Approximate values: calculated results with some random noise added.

For the PbI2/PtO2 vdW heterojunction, we find the approximate r2SCAN+rVV10 with HSE06 band edges conduction-band edge of PbI2 above that of PtO2 to be about 0.3 eV.
Using approximate r2SCAN+rVV10 with HSE06 band edges, we find that the conduction-band edge of PtSe2 above that of BiTeI for PtSe2 on BiTeI is about 1.23 eV.
Using approximate r2SCAN+rVV10 with HSE06 band edges, we find that the conduction-band edge of antimonene above that of TeO2 for the antimonene/TeO2 vdW heterojunction is -0.6 eV.
Our approximate r2SCAN+rVV10 with HSE06 band edges estimate of the conduction-band edge of Mo0.75W0.25S2 above that of MoSi2N4 for Mo0.75W0.25S2 on MoSi2N4 is about -0.6 eV.
Using approximate r2SCAN+rVV10 with HSE06 band edges, we find that the conduction-band edge of Cu2WS4 above that of InSe for the Cu2WS4/InSe vdW heterojunction is about 0.5 eV.
Checked the approximate r2SCAN+rVV10 with HSE06 band edges conduction-band edge of GeBi2Te4 above that of PtSe2 for GeBi2Te4 on PtSe2 and got about -1.1 eV.
Within approximate r2SCAN+rVV10 with HSE06 band edges, the conduction-band edge of Mo0.5W0.5Te2 above that of MoTeS for the Mo0.5W0.5Te2/MoTeS vdW heterojunction comes to about 1.03 eV.
In the case of the BN/CaFI vdW heterojunction, the conduction-band edge of BN above that of CaFI from approximate r2SCAN+rVV10 with HSE06 band edges is 0.84 eV.
Applied to Sb2Te2Se on BiI3, approximate r2SCAN+rVV10 with HSE06 band edges gives the conduction-band edge of Sb2Te2Se above that of BiI3 as about 0.30 eV.
